Rough figures, taken from calculations and perturbed at random.

As for a Nb₃Pt/H-terminated diamond(110) stack (remark: this method failed its lab check), the p-type Schottky barrier with approximate r2SCAN with HSE06 band edges comes out at about 0.21 eV.
The entry for Sc3Si5 on AlGaSb2(001) (remark: this method failed a lab check: a barrier's change between two contacts on one III–V crystal; this method failed a lab check: a barrier's change between two nitrides or other such compounds on Si or Ge) records the approximate r2SCAN with HSE06 band edges p-type Schottky barrier as about 0.66 eV.
The p-type Schottky barrier obtained with approximate r2SCAN+rVV10 with HSE06 band edges for a TaAs₂(201̄) contact to PrN(100) (remark: this method failed a lab check: a barrier's change between two metals on one substrate; 4f levels left out) is about 0.30 eV.
Approximate r2SCAN+rVV10 with HSE06 band edges puts the p-type Schottky barrier for a Ru(101̄1) contact to HfSe₃(001) (remark: this method failed a lab check: a barrier's change between two metals on one substrate) at 0.93 eV.
The approximate r2SCAN with HSE06 band edges result for the p-type Schottky barrier of a CoSn₂/AlN(101̄0) stack (remark: this method failed its lab check) is 2.50 eV.
For NiSi on Ge(001), approximate r2SCAN with HSE06 band edges gives the p-type Schottky barrier as 0.33 eV.
If you need the p-type Schottky barrier for Co₃Ti on top of amorphous SiO₂ (remark: a learned potential made the glass; doubtful), approximate r2SCAN with HSE06 band edges gives about 5.25 eV.
The approximate r2SCAN+rVV10 with HSE06 band edges functional places the p-type Schottky barrier for a TbAs(100) contact to zinc-blende BN(100) (remark: this method failed a lab check: a barrier's change between two metals on one substrate; 4f levels left out) at about 1.27 eV.
At the approximate r2SCAN with HSE06 band edges level, the p-type Schottky barrier for TiSi on Ga2AsP(110) (remark: this method failed a lab check: a barrier's change between two contacts on one III–V crystal; this method failed a lab check: a barrier's change between two nitrides or other such compounds on Si or Ge) is about 1.3 eV.
For reference, the approximate r2SCAN with HSE06 band edges p-type Schottky barrier for an YCu₅/AlGaAs₂(001) stack (remark: this method failed its lab check) is 2.1 eV.
For crystalline MgNb on top of amorphous HfSiO₄, interfacial oxygen 7 nm⁻² (remark: a learned potential made the glass; doubtful), approximate r2SCAN with HSE06 band edges gives the p-type Schottky barrier as about 5.4 eV.
Method: approximate r2SCAN with HSE06 band edges; property: p-type Schottky barrier; structure: MgGa2 on GaN(000-1) (remark: this method failed its lab check); value: about 2.74 eV.
Estimated p-type Schottky barrier for a Ta₅Si₃/Si(100) stack, with segregated Pt (remark: this method failed its lab check) (approximate r2SCAN with HSE06 band edges): about 0.84 eV.
